Machine-learning estimates, not calculations

Crystal & Case & Functional & Binding energy of the complex formed via Mo_Ga(+2) + Si_N(-1) → Mo_Ga–Si_N(+1) [eV] \\
\hline
wurtzite GaN & complex of Si occupying one N site and Mo on the Ga sublattice at nearest-neighbour separation & ML-predicted HSE06 & 1.98 \\